ML-DD-RSH-CAM predicts that a V_N center in CaSi7N10 in No. 7 (remark: further charges may be stable) has a (+/0) CTL above the VBM of 3.69 eV.

ML-DD-RSH-CAM predicts that a Si_Al center in BiAlO3 in No. 161 (remark: further charges may be stable) has a (+/0) CTL above the VBM of 4.65 eV.

ML-r2SCAN with HSE06 band edges gives N on O's site in SrSeO4 in I41/a (remark: further charges may be stable) a (+/0) CTL above the VBM of 2.37 eV.

ML-r2SCAN with HSE06 band edges predicts that a V_Zn center in MgTiZn2O5 in No. 8 (remark: further charges may be stable) has a (+/0) CTL above the VBM of 0.81 eV.

ML-r2SCAN+rVV10 with HSE06 band edges gives vanadium replacing Pd in palladium selenite (PdSeO3) in No. 12 (remark: further charges may be stable) a (+/0) CTL above the VBM of 1.20 eV.

ML-HSE gives a Nb_Mo center in RaMo3O10 in No. 14 (remark: further charges may be stable) a (+/0) CTL above the VBM of 1.33 eV.

ML-r2SCAN+rVV10 with HSE06 band edges predicts that a Fe_Li center in LiBaAs in No. 187 (remark: further charges may be stable) has a (+/0) CTL above the VBM of 0.89 eV.

ML-HSE gives a F_O center in BaLa2ZnO5 in No. 140 (remark: further charges may be stable) a (+/0) CTL above the VBM of 4.65 eV.

ML-DD-RSH-CAM gives a Si_B center in CsTaB2O6 in No. 31 (remark: further charges may be stable) a (+/0) CTL above the VBM of 4.59 eV.

ML-r2SCAN+rVV10 with HSE06 band edges predicts that an O_P center in ordered Sr0.5Ca0.5P in No. 189 (remark: further charges may be stable) has a (+/0) CTL above the VBM of 0.11 eV.

ML-DD-RSH-CAM predicts that a H_i center in Mo4S11 in No. 14 (remark: further charges may be stable) has a (+/0) CTL above the VBM of 0.69 eV.

ML-r2SCAN with HSE06 band edges gives interstitial Ca in BaCaGe in Pnma (remark: further charges may be stable) a (+/0) CTL above the VBM of 0.63 eV.

ML-r2SCAN+rVV10 with HSE06 band edges gives an Al_Ge center in Cu2CdGeTe2Se2 in No. 5 (remark: further charges may be stable) a (+/0) CTL above the VBM of 0.01 eV.

ML-HSE gives Dy on Mg's site in Mg2Si2AsP3 in C2 (remark: further charges may be stable; 4f levels left out) a (+/0) CTL above the VBM of 1.87 eV.

ML-HSE gives a Si_Ga center in CuGa2AsSe2 in No. 119 (remark: further charges may be stable) a (+/0) CTL above the VBM of 0.89 eV.

ML-HSE gives Ge on N's site in LiGe2N3 in Cmc21 (remark: further charges may be stable) a (+/0) CTL above the VBM of 1.63 eV.

ML-HSE gives Tb on Ag's site in BaYAgTe3 in Cmcm (remark: further charges may be stable; 4f levels left out) a (+/0) CTL above the VBM of 1.34 eV.

ML-r2SCAN+rVV10 with HSE06 band edges gives an I_i center in HgZn2AsI3 in No. 25 (remark: further charges may be stable) a (+/0) CTL above the VBM of 0.69 eV.

ML-r2SCAN+rVV10 with HSE06 band edges gives Au on Se's site in ZrSe3 in P21/m (remark: further charges may be stable) a (+/0) CTL above the VBM of 0.30 eV.

ML-HSE gives a Mn_Zn center in Zn4V2O9 in No. 4 (remark: further charges may be stable) a (+/0) CTL above the VBM of 1.72 eV.

ML-HSE predicts that a V_P center in ordered InAs0.5P0.5 in No. 160 (remark: further charges may be stable) has a (+/0) CTL above the VBM of 0.68 eV.

ML-HSE predicts that Se on Zn's site in MgZn4Se5 in R3m (remark: further charges may be stable) has a (+/0) CTL above the VBM of 0.58 eV.

ML-HSE predicts that a Ga_Cd center in Na6CdCl8 in No. 225 (remark: further charges may be stable) has a (+/0) CTL above the VBM of 3.77 eV.

ML-HSE predicts that a Cl_O center in SrCuSbOSe2 in No. 11 (remark: further charges may be stable) has a (+/0) CTL above the VBM of 1.30 eV.